# Approximate values from a learned model for possibly hypothetical materials

We ran ML-r2SCAN+rVV10 with HSE06 band edges on Ta2O5(100)/BaSnF6(11-20) and found that its valence offset (film less substrate) is 2.99 eV.